# Machine-learning estimates for possibly hypothetical materials (not first-principles results)

Within ML-DFT (r2SCAN), the interchange of one Si atom and one Zn atom in zinc silicon arsenide (space group I-42d) (charge: 0) is found to have an energy required to interchange two atoms on nearby lattice sites of 1.26 eV.
Within ML-r²SCAN+rVV10, the interchange of one Al atom and one In atom in Ag2InAlTe4 (space group I-4) (charge: 0) is found to have an energy required to interchange two atoms on nearby lattice sites of 0.05 eV.
Within ML-r²SCAN+U, the interchange of one V atom and one Ti atom in TiNbVO6 (space group Cm) (charge: 0) is found to have an energy required to interchange two atoms on nearby lattice sites of -0.05 eV.
Within ML-DFT (r2SCAN), the interchange of one Ru atom and one Ba atom in RuBa (space group P4/mmm) (charge: 0) is found to have an energy required to interchange two atoms on nearby lattice sites of 4.12 eV.
Within ML-DFT (r2SCAN), the interchange of one As atom and one Al atom in aluminum arsenide (space group F-43m) (charge: 0) is found to have an energy required to interchange two atoms on nearby lattice sites of 3.39 eV.
Within ML-r²SCAN+U, the interchange of one Ca atom and one La atom in CaLaCo2O6 (space group P4/mmm) (charge: 0) is found to have an energy required to interchange two atoms on nearby lattice sites of 0.39 eV.
Within ML-DFT (r2SCAN), Rh and As on each other's sites in RhAsS (space group P213) (charge: 0) is found to have an energy required to interchange two atoms on nearby lattice sites of 4.35 eV.
Within ML-DFT (r2SCAN), the interchange of one Ti atom and one Be atom in BeTiN2 (space group P3m1) (charge: 0) is found to have an energy required to interchange two atoms on nearby lattice sites of 0.79 eV.
The interchange of one La atom and one Si atom in Zr5LaSi3 (space group P63/mcm) (charge: 0) was studied in ML-DFT (r2SCAN), where its energy required to interchange two atoms on nearby lattice sites equals 3.33 eV.
Within ML-r²SCAN+U, the interchange of one Ni atom and one Cr atom in nickel chromate (space group Cmcm) (charge: 0) is found to have an energy required to interchange two atoms on nearby lattice sites of 3.64 eV.
Within ML-r²SCAN+U, the interchange of one Zn atom and one Pt atom in ZnPtCrO3 (space group P-1) (charge: 0) is found to have an energy required to interchange two atoms on nearby lattice sites of 1.00 eV.
Within ML-DFT (r2SCAN), the interchange of one Al atom and one Mn atom in Mn3Al (space group Pm-3n) (charge: 0) is found to have an energy required to interchange two atoms on nearby lattice sites of 0.28 eV.
Mg and Zn on each other's sites in MgZnNiMnTi4O12 (space group P1) (charge: 0) was studied in ML-r²SCAN+U, where its energy required to interchange two atoms on nearby lattice sites equals -0.27 eV.
The interchange of one B atom and one Au atom in Au2B7 (space group Pbam) (charge: 0) was studied in ML-DFT (r2SCAN), where its energy required to interchange two atoms on nearby lattice sites equals 3.49 eV.
Co and Y on each other's sites in YCoMnO5 (space group Pbam) (charge: 0) was studied in ML-r²SCAN+U, where its energy required to interchange two atoms on nearby lattice sites equals 3.27 eV.
Within ML-DFT (r2SCAN), the interchange of one Sc atom and one Nb atom in ScNbRuN2O11 (space group C2/c) (charge: 0) is found to have an energy required to interchange two atoms on nearby lattice sites of 0.65 eV.
The interchange of one Mo atom and one Ru atom in Ba3Ru4Mo4 (space group I-43m) (charge: 0) was studied in ML-DFT (r2SCAN), where its energy required to interchange two atoms on nearby lattice sites equals 0.88 eV.
Within ML-DFT (r2SCAN), the interchange of one Al atom and one Ga atom in ordered Ga0.5Al0.5N (space group Pmc21) (charge: 0) is found to have an energy required to interchange two atoms on nearby lattice sites of 0.03 eV.
The interchange of one As atom and one S atom in arsenic trisulfide (space group P21/m) (charge: 0) was studied in ML-DFT (r2SCAN), where its energy required to interchange two atoms on nearby lattice sites equals 1.63 eV.
Te and Mn on each other's sites in Na2MnTeO6 (space group R3) (charge: 0) was studied in ML-DFT (r2SCAN), where its energy required to interchange two atoms on nearby lattice sites equals 0.89 eV.
Within ML-DFT (r2SCAN), Al and Nb on each other's sites in NbAl6 (space group Cmcm) (charge: 0) is found to have an energy required to interchange two atoms on nearby lattice sites of 1.53 eV.
Within ML-DFT (r2SCAN), the interchange of one Nb atom and one Ta atom in Ac4Ta3Nb12SbS27 (space group Cmmm) (charge: 0) is found to have an energy required to interchange two atoms on nearby lattice sites of 0.35 eV.
Within ML-DFT (r2SCAN), the interchange of one Si atom and one La atom in LaPt5Si3 (space group Cmcm) (charge: 0) is found to have an energy required to interchange two atoms on nearby lattice sites of 4.29 eV.
Within ML-DFT (r2SCAN), the interchange of one As atom and one Co atom in CoNiAs (space group Cmcm) (charge: 0) is found to have an energy required to interchange two atoms on nearby lattice sites of 2.55 eV.